README: all listed values are machine-learned estimates of what the stated method would give and should not be cited as calculations or measurements. Some random noise has been added.

The table lists the surrogate r²SCAN work of separation (relaxed separated slabs minus the joined interface, per unit area, with the impurity on its preferred side) for Pt3Sn(111) bonded to InTaO4(010) (wolframite structure) with 4.0e14 C atoms per square centimetre in between (remark: not checked against measurements) as about 0.9 J/m^2.
The entry for the Ta(110)-on-TiN(001) (rock salt structure) interface carrying Cr at a dose of 2.2e14 cm^-2 (remark: not checked against measurements) records the surrogate r²SCAN relaxed work of separation (impurity left on the energetically preferred surface) as about 2.3 J/m^2.
Modelling PtCoO2(11-20) (delafossite structure) coated with CuPd(110), with N at an areal density of 8.7 nm^-2 at the boundary (remark: this method has passed no lab check, and failed one on pairs that react) with surrogate r2SCAN+rVV10, one finds that the interfacial work of separation is 1.2 J/m^2.
Entry for the LuSi/SiGe(100) heterointerface hosting a substitutional C atom (remark: an idealized interface): surrogate r²SCAN segregation energy (best interface site versus semiconductor bulk, negative values favour pile-up) = about 0.12 eV.
Question: For the Be_Si-Pt_Si complex in Si, what is the binding energy (positive if they attract) (between neutral defects) in surrogate HSE06? Answer: 1.13 eV.
Note on a monovacancy with three In substituted in its first shell in diamond-cubic Ge (Fd-3m) after capturing an interstitial H atom: capture energy (drop in energy on adding one neutral interstitial to the neutral cluster) with surrogate HSE06 is 1.73 eV.
This section concerns an interstitial Ti atom at the interface between La5Si3 and Ge(111) (remark: an idealized interface), whose solute segregation energy (energy with the dopant at its preferred interface site less that with it in the semiconductor) in surrogate r²SCAN is about -2.1 eV.
Evaluating the binding energy (positive if they attract) (between neutral defects) for interstitial Au next to interstitial Cu in HfSiO4 (I41/amd) with surrogate HSE06 gives 3.2 eV.
For a system consisting of a film of Cu(001) on TiO2-terminated BaTiO3(001) (cubic perovskite structure) with 0.62 ML of O at the interface (remark: not checked against measurements), the surrogate r²SCAN work of separation (relaxed, with the impurity staying on whichever surface gives the lower energy) is 0.91 J/m^2.
For a system consisting of an interstitial copper atom adjacent to an interstitial titanium atom in monoclinic HfO$_2$ (No. 14), the surrogate HSE06 pair binding energy (neutral pair from neutral constituents, positive = bound) is 0.0 eV.
Using surrogate r2SCAN+rVV10, we find that the work of separation (relaxed separated slabs minus the joined interface, per unit area, with the impurity on its preferred side) for an overlayer of Al(001) on TaSi2(11-21) (C40 structure) with Si at a dose of 6.1e14 cm^-2 at the buried interface (remark: this method has passed no lab check, and failed one on pairs that react) is about 1.7 J/m^2.
